Estimates, from a fitted model

For each compound: ML-estimated Poisson's ratio; ML-estimated bulk modulus [GPa]; ML-estimated atomic volume [Å³ per atom]
lithium zirconium titanium nitride LiZrTiN, 0.25, 112, 14.2
magnesium manganese boride Mg0.99Mn0.01B2, 0.18, 147, 9.6
rhombohedral barium germanide Ba14Ge19 [R-3c, No. 167], 0.28, 36.1, 31
Sm-Gd-Ru compound Sm0.04Gd0.96Ru2, 0.35, 152, 18.0
NCo3, 0.32, 207, 9.9
K8TiO6, 0.29, 38.9, 19.5